Calculated results with some random noise added

Compound; Symmetry; System; Method; Binding energy (positive if they attract) (Al_Hf(-1) + N_O(-1) → Al_Hf–N_O(-2)) [eV]
HfO2; Pca21; Al_Hf-N_O complex; approximate HSE06; -0.24